C5H5NIBr [C2/c] / ML-r2SCAN+rVV10 / average lattice thermal conductivity κ<sub>L</sub> at 300 K without isotope scattering (Boltzmann transport equation, r2SCAN): 1.22 W/mK
Sc<sub>3</sub>FeSi<sub>4</sub>O<sub>14</sub> [P2<sub>1</sub>/c, No. 14], at 300 K / ML-r²SCAN / isotopically pure lattice thermal conductivity: 4.6 W/mK
Na<sub>4</sub>K<sub>2</sub>Ti<sub>2</sub>O<sub>7</sub> [P2/c, No. 13], temperature: 300 / ML-r²SCAN / average lattice thermal conductivity κ<sub>L</sub> at 300 K without isotope scattering (Boltzmann transport equation, r2SCAN): 1.57 W/mK
Sr<sub>3</sub>HgSe<sub>4</sub> [P-43m, No. 215], at 300 K / ML-r2SCAN+rVV10 / isotopically pure lattice thermal conductivity: 0.93 W/mK
Sn<sub>2</sub>(SO<sub>4</sub>)<sub>3</sub> [P-1, No. 2], temperature: 300 / ML-r²SCAN / average lattice thermal conductivity κ<sub>L</sub> at 300 K without isotope scattering (Boltzmann transport equation, r2SCAN): 0.77 W/mK
Cs3K4AsPd4C8 [P-3m1], at 300 K / ML-r²SCAN / isotopically pure lattice thermal conductivity: 2.70 W/mK
Tl<sub>2</sub>Pb<sub>2</sub>Te<sub>3</sub> [C2/c, No. 15] / ML-r2SCAN+rVV10 / average lattice thermal conductivity κ<sub>L</sub> at 300 K without isotope scattering (Boltzmann transport equation, r2SCAN): 0.46 W/mK
Na<sub>3</sub>AlO<sub>3</sub> [C2/m, No. 12] / ML-r²SCAN / average lattice thermal conductivity κ<sub>L</sub> at 300 K without isotope scattering (Boltzmann transport equation, r2SCAN): 3.19 W/mK
SrMgTe<sub>2</sub> [P4/mmm, No. 123], at 300 K / ML-r2SCAN+rVV10 / isotopically pure lattice thermal conductivity: 1.79 W/mK
Y<sub>2</sub>GeCl<sub>2</sub> [R-3m, No. 166], temperature: 300 / ML-r2SCAN+rVV10 / average lattice thermal conductivity κ<sub>L</sub> at 300 K without isotope scattering (Boltzmann transport equation, r2SCAN): 6.4 W/mK
Cd<sub>3</sub>Hg<sub>5</sub>S<sub>8</sub> [P-42<sub>1</sub>m, No. 113], temperature: 300 / ML-r2SCAN+rVV10 / average lattice thermal conductivity κ<sub>L</sub> at 300 K without isotope scattering (Boltzmann transport equation, r2SCAN): 0.54 W/mK
Ca<sub>6</sub>MgGeBi<sub>2</sub>N<sub>4</sub> [C2/c, No. 15], temperature: 300 / ML-r2SCAN+rVV10 / average lattice thermal conductivity κ<sub>L</sub> at 300 K without isotope scattering (Boltzmann transport equation, r2SCAN): 2.06 W/mK
SbAsP<sub>10</sub>S<sub>16</sub> [P1, No. 1], at 300 K / ML-r²SCAN / isotopically pure lattice thermal conductivity: 0.95 W/mK
CrTiMoO<sub>6</sub> [P4<sub>2</sub>nm, No. 102], at 300 K / ML-r2SCAN+U / isotopically pure lattice thermal conductivity: 7.2 W/mK
ScAsS [P2<sub>1</sub>3, No. 198], at 300 K / ML-r²SCAN / isotopically pure lattice thermal conductivity: 5.5 W/mK
Ba<sub>2</sub>P<sub>6</sub>O<sub>17</sub> [P2<sub>1</sub>, No. 4] / ML-r²SCAN / average lattice thermal conductivity κ<sub>L</sub> at 300 K without isotope scattering (Boltzmann transport equation, r2SCAN): 1.02 W/mK